# A fitted model's guesses (not simulated directly)

Calculations on Cs$_2$NaFe$_3$F$_{12}$ (R$\bar{3}$m) with ML-r²SCAN+U shifted to the HSE06 gap yield an ideal solar conversion efficiency of a 0.5 micron thick PV cell without phonon-assisted absorption of 0.1 %.
Calculations on Ba$_5$Ge$_2$As$_3$P$_3$ (Cm) with ML-r²SCAN+rVV10 shifted to the HSE06 gap yield an ideal solar conversion efficiency of a 0.5 micron thick PV cell without phonon-assisted absorption of 18.4 %.